Machine-learning estimates, not calculations

ML-predicted r2SCAN+rVV10 predicts that Fm-3m NbN(100) grown on P6_3/mmc Os(0001) has a work of separation of 3.75 J m-2.
ML-predicted r2SCAN+rVV10 predicts that P4_2/mmc PtS(112) grown on Fddd RuAl2(101) has a work of separation of 2.67 J m-2.
ML-predicted r2SCAN+rVV10 gives P6_3mc InN(11-20) grown on F-43m CdS(110) a work of separation of 0.95 J m-2.
ML-predicted r2SCAN+rVV10 gives Fm-3m GeTe(110) grown on Pnnm RuSb2(010) a work of separation of 0.93 J m-2.
ML-predicted r2SCAN+rVV10 predicts that 4H SiC(0001)B grown on P6_3/mmc K3Sb(10-10) has a work of separation of 1.4 J m-2.
ML-predicted r2SCAN+rVV10 gives P6_3/mmc Ti(0001) grown on R-3m CuInO2(01-12) (remark: this method failed a lab check: work of separation) a work of separation of 3.87 J m-2.
ML-predicted r2SCAN+rVV10 predicts that Pnma Ni2Si(100) grown on P6_3/mmc Ti2GaN(0001) has a work of separation of 4.88 J m-2.
ML-predicted r2SCAN+rVV10 predicts that Pmmn TaNi3(010) grown on P4/nmm TaMoN(001) has a work of separation of 3.64 J m-2.